Predictions of a model fitted to DFT for real and hypothetical materials (not calculations).

Compound  Method  Remark  Schottky barrier Φ_n [eV]
C2/c Y2GeO5(20-1) contacted by Pm-3m ScPd3(100)  ML-r2SCAN+rVV10 with HSE06 band edges  this method failed a lab check  1.61
P63mc ZnO(11-20) contacted by P4/nmm Ta2Se(001)  ML-r2SCAN+rVV10 with HSE06 band edges  this method failed a lab check  0.08
I41/amd GdVO4(100) contacted by P63/mmc RhTe(10-10)  ML-r2SCAN+rVV10 with HSE06 band edges  this method failed a lab check; 4f levels left out  1.03
Fm-3m LiF(100) contacted by Fm-3m TaC(100)  ML-r2SCAN+rVV10 with HSE06 band edges  this method failed a lab check  4.95
Fm-3m Al(100) on Pnna GePSe(001)  ML-r2SCAN+rVV10 with HSE06 band edges  this method failed a lab check  0.92
Cmcm Ta3N5(110) contacted by P-3m1 Ta2C(0001)  ML-r2SCAN+rVV10 with HSE06 band edges  this method failed a lab check  0.21
I-42d CuGaS2(110) contacted by Cmcm FeAl6(100)  ML-r2SCAN+rVV10 with HSE06 band edges  this method failed a lab check  0.99
Cmcm InVO4(010) contacted by C2/m CuAl(001)  ML-r2SCAN+rVV10 with HSE06 band edges  this method failed a lab check  1.14
Ccce AuSn4(110) on F-43m HfPdSn(100)  ML-r2SCAN+rVV10 with HSE06 band edges  this method failed a lab check  0.13
R3m InGaZnO4(11-20) contacted by R3m NiS(10-11)  ML-r2SCAN+rVV10 with HSE06 band edges  this method failed a lab check  0.70
Fm-3m InTe(111) on Pnma InSbS3(001)  ML-r2SCAN+rVV10 with HSE06 band edges  this method failed a lab check  0.20
Pbam Y4C5(010) on I-42d ZnSnAs2(110)  ML-r2SCAN+rVV10 with HSE06 band edges  this method failed a lab check  0.15
P-3m1 Ba3MgNb2O9(11-20) contacted by Pm-3m TbHg(100)  ML-r2SCAN+rVV10 with HSE06 band edges  this method failed a lab check; 4f levels left out  0.14
P42/nmc HfO2(100) contacted by Fm-3m TbAs(100), fit 4  ML-r2SCAN+rVV10 with HSE06 band edges  this method failed a lab check; 4f levels left out  2.17
P63/mmc CaIn2P2(0001) contacted by C2/m Ni3Sn4(001)  ML-r2SCAN+rVV10 with HSE06 band edges  this method failed a lab check  1.15
Im-3m K(111) on Pnma Sr2Sn(101)  ML-r2SCAN+rVV10 with HSE06 band edges  this method failed a lab check  0.14
P-3m1 MgO2H2(0001) contacted by Fd-3m LaRu2(110)  ML-r2SCAN+rVV10 with HSE06 band edges  this method failed a lab check  1.51
Fd-3m ZnGa2O4(100) contacted by R-3m PtCoO2(0001)  ML-r2SCAN+rVV10 with HSE06 band edges  this method failed a lab check  1.27
P4/mmm MnAl(201) on P-43m Cu3NbSe4(110)  ML-r2SCAN+rVV10 with HSE06 band edges  this method failed a lab check  0.77
P4/nmm TmOI(001) contacted by Pm-3m VRh3(100)  ML-r2SCAN+rVV10 with HSE06 band edges  this method failed a lab check; 4f levels left out  1.01
C2/m As2Te3(100) contacted by Im-3m Fe(110)  ML-r2SCAN+rVV10 with HSE06 band edges  this method failed a lab check  0.25
F-43m YSb(111)A contacted by Fm-3m TiN(100)  ML-r2SCAN+rVV10 with HSE06 band edges  this method failed a lab check  0.68
I41md NbP(001) on P63mc AlN(10-10), fit 2  ML-r2SCAN+rVV10 with HSE06 band edges  this method failed a lab check  2.61
Fm-3m CaO(100) contacted by Pm-3m ZrIr3(100)  ML-r2SCAN+rVV10 with HSE06 band edges  this method failed a lab check  2.19
F-43m CdSe(110) contacted by Im-3m Li(110)  ML-r2SCAN+rVV10 with HSE06 band edges  this method failed a lab check  -0.37
F-43m AlSb(110) contacted by Fm-3m Co2MnSi(110)  ML-r2SCAN+rVV10 with HSE06 band edges  this method failed a lab check  0.72
P42/nmc ZrO2(101) contacted by P63/mmc V2AlC(0001)  ML-r2SCAN+rVV10 with HSE06 band edges  this method failed a lab check  1.19
C2/m BaBiO3(10-1) contacted by Fd-3m TiW(100) [bcc (100)]  ML-r2SCAN+rVV10 with HSE06 band edges  this method failed a lab check  -0.35
Pnma Mg2SiO4(010) contacted by Pnma Fe3C(110)  ML-r2SCAN+rVV10 with HSE06 band edges  this method failed a lab check  2.68
Cmce BaSiN2(010) contacted by Pnma PtSi(011)  ML-r2SCAN+rVV10 with HSE06 band edges  this method failed a lab check  3.43
Pbam PbZrO3(001) contacted by Pm-3m Ti3InN(100)  ML-r2SCAN+rVV10 with HSE06 band edges  this method failed a lab check  0.34
F-43m BP(110) contacted by Cmcm Hf3AlN(010)  ML-r2SCAN+rVV10 with HSE06 band edges  this method failed a lab check  1.22